# Learned estimates of DFT results for known or invented materials

Within ML-r²SCAN with HSE06 band edges, K on Ba's site in Ba3P2F4 (P2/c) (in the growth that favours it most) (remark: further charges may be stable) is found to have an energy of defect formation with the Fermi level at the gap centre of -0.04 eV.